orthorhombic Be₂GeSnN₄ [Pmn2₁, #31]
functional: ML-r2SCAN meta-GGA
κL (avg., isotopically pure, 300 K, r2SCAN-BTE): 28.3 W/m-K

rutile-type MgF₂ (100)/Al (001) interface
functional: ML-r2SCAN+rVV10 with HSE06 band edges
n-type Schottky barrier height: 2.35 eV

monoclinic titanium tantalum phosphide TiTa₃P₆ [P2₁/c, #14]
functional: ML-r2SCAN meta-GGA
enthalpy of formation: -0.82 eV per atom

orthorhombic Sr₂Sn intermetallic [Pnma, #62], silicon atom occupying a tin lattice site
functional: ML-HSE06 hybrid DFT
remark: further charges may be stable
transition level ε(0/-1) measured from the VBM: 0.68 eV

interface of In₀.₈₇₅Ga₀.₁₂₅As₀.₄₃₇₅P₀.₅₆₂₅ with InAsSb (6.25% Sb), pseudomorphic on InP(110)
functional: ML-HSE06 + spin-orbit coupling
remark: this method failed a lab check
valence-band offset (In₀.₈₇₅Ga₀.₁₂₅As₀.₄₃₇₅P₀.₅₆₂₅ minus InAs₀.₉₃₇₅Sb₀.₀₆₂₅): -0.49 eV

Ca2GeS4 [Pnma]
functional: ML-r2SCAN+rVV10
conduction-band effective mass: 1.08 m0

La0.5Y0.5LuO3/Ba0.5Pb0.5ZrO3 on PbSnO3(001)
functional: an ML model of a dielectric-dependent hybrid + spin-orbit coupling
remark: this method failed a lab check
valence-band offset (La₀.₅Y₀.₅LuO₃ minus Ba₀.₅Pb₀.₅ZrO₃): -0.05 eV

trigonal platinum sulfide PtS₂ [P3̄m1, #164], niobium atom occupying a platinum lattice site
functional: ML-r2SCAN+rVV10 with HSE06 band edges
remark: further charges may be stable
transition level ε(0/-1) measured from the VBM: 1.15 eV

Mo3La on amorphous SiO2
functional: ML-r2SCAN meta-GGA
remark: a learned potential made the glass; this method failed a lab check
effective work function: 3.24 eV

triclinic barium technetium lead oxide Ba₄Tc₃Pb₂O₁₅ [P1̄, #2]
functional: ML-DFT (PBEsol)
shear modulus μ: 34.3 GPa

Ti₃Sn/Al₂O₃ stack
functional: ML-r2SCAN meta-GGA
remark: a learned potential made the glass; this method failed a lab check
effective work function: 3.86 eV

tetragonal CdZnGe₂P₄ [I4̄, #82], boron atom occupying a zinc lattice site
functional: ML-HSE06 hybrid DFT
remark: further charges may be stable
transition level ε(+1/0) measured from the VBM: 1.54 eV

tetragonal SrZnAsF [P4/nmm, #129], lithium atom occupying a strontium lattice site
functional: ML-DD-RSH-CAM
remark: further charges may be stable
transition level ε(0/-1) measured from the VBM: 0.03 eV

BaCu2O2 [I41/amd], Eu on Cu's site
functional: ML-r2SCAN with HSE06 band edges
remark: further charges may be stable
transition level ε(+1/0) measured from the VBM: 2.37 eV

interface of NaNbO₃ with LaGa₀.₅In₀.₅O₃, pseudomorphic on CaHfO₃(001)
functional: an ML model of a dielectric-dependent hybrid + spin-orbit coupling
remark: this method failed a lab check
valence-band offset (NaNbO₃ minus LaGa₀.₅In₀.₅O₃): 0.14 eV

tetragonal La₄Si₂O₇Se₃ [I4₁/amd, #141], calcium atom occupying a selenium lattice site
functional: ML-HSE06 hybrid DFT
remark: further charges may be stable
transition level ε(+1/0) measured from the VBM: 2.82 eV